Estimated by a model fitted to DFT

3C-SiC (F-43m), V(Si)-mediated S(Si) diffusion, 2- charge state
functional: ML-DFT-HSE06
migration barrier: 4.6 eV

diamond (C), vacancy–Bi defect pair (V(C)–Bi(C))
functional: ML-predicted DFT-HSE06
remark: shallow levels aren't counted
(2−/3−) defect level above the top of the valence band: 5.28 eV